Machine-learning estimates, not calculations

hafnium(IV) oxide (HfO2) [Pca21], barium replacing hafnium complexed with beryllium at an interstitial site
functional: ML-estimated hybrid DFT (HSE06)
remark: shallow levels aren't counted
(0/2+) defect level above the top of the valence band: 1.12 eV